compound & space group & functional & specific surface energy [J/m2] \\
\hline
triclinic Na₇TlAg₃₂F₄₀(1 1 1̄) surface & P1, no. 1 & ML-DFT (r2SCAN) & 0.4 \\
cubic KAcTe₂(1 0 0) surface & Fd3̄m, no. 227 & ML-r2SCAN+rVV10 & 0.4 \\